* β-Al0.25In0.5Ga1.25O3/β-Al0.25Ga1.75O3 interface on β-Al0.5Ga1.5O3(010): an ML model of a dielectric-dependent hybrid + spin-orbit coupling (remark: this method failed a lab check) electron barrier from the first layer into the second 0.62 eV
* Zr0.67La0.33O1.223N0.408 glass: ML-r2SCAN+rVV10 (remark: a learned potential made the glass) density 5.75 g/cm³
* 43Al2O3-31La2O3-26Ga2O3 glass (mol%): ML-r2SCAN meta-GGA (remark: a learned potential made the glass) formation energy -3.11 eV/atom
* Ta2B–InAlAs2(001) interface: ML-r2SCAN meta-GGA interface energy 1.30 J/m²
* Rh2PtZn4 (Cc), (001) surface: ML-r2SCAN meta-GGA surface energy 1.51 J/m2
* As5Sb3 (P63/mcm): ML-r2SCAN meta-GGA formation energy 0.10 eV/atom
* Cs15Tl4At3Pd2Br20 (Immm): ML-r2SCAN+rVV10 electron effective mass 5.3 m_e
* C4H6N6O6 (P-1): ML-r2SCAN+rVV10 electron effective mass 6.3 m_e
* BaYSb4 (R3): ML-r2SCAN+rVV10 formation energy -0.82 eV/atom
* Mg3Zr6Sc8Si2C10 (Amm2): ML-r2SCAN meta-GGA formation energy -0.70 eV/atom
* 60.3MgO-33.9SiO2-5.8Ta2O5 glass (mol%): ML-r2SCAN meta-GGA (remark: a learned potential made the glass) formation energy -2.94 eV/atom
* Pb4ThSi3O12 (I4mm): ML-r2SCANh electronic permittivity 4.15
* Rb4Li2Pd3Se3S3 (P21/m): ML-r2SCAN+rVV10 electron effective mass 0.79 m_e
* Li4GeO4 (Cmcm), Mg on Li's site, in the growth that favours it most: ML-r2SCAN with HSE06 band edges (remark: further charges may be stable) formation energy with Fermi level in mid gap 0.24 eV
* Hf3Co2Pd (P4/mmm): ML-r2SCAN meta-GGA plasma frequency 3.97 eV
* Ba0.5Sr0.5Hf0.25Sn0.75O3/AgTa0.5Nb0.5O3 interface on Ca0.5Pb0.5Zr0.5Sn0.5O3(001): an ML model of a dielectric-dependent hybrid + spin-orbit coupling (remark: this method failed a lab check) electron barrier from the first layer into the second -1.25 eV